{"compound": "HfTa₃B₈ (hafnium tantalum boride)", "space_group": "P6/mmm", "method": "ML-r²SCAN", "formation energy [eV/atom]": -0.79}
{"compound": "film of Nb₄N₅ on diamond(001)", "method": "ML-r2SCAN with HSE06 band edges", "remark": "this method failed a lab check", "electron barrier [eV]": 4.26}